ML estimates for possibly hypothetical materials (not simulated directly):

At the ML-DFT (r2SCAN) level, CaMgIn₃Se₅ (P3m1) shows an estimated band gap of 0.35 eV.